{"compound": "Hg0.625Mg0.375Te/Hg0.5Zn0.0625Mg0.4375Te on CdTe(110)", "method": "ML-HSE06 with spin–orbit coupling", "remark": "this method failed a lab check", "conduction band step from Hg0.625Mg0.375Te to Hg0.5Zn0.0625Mg0.4375Te [eV]": 0.22}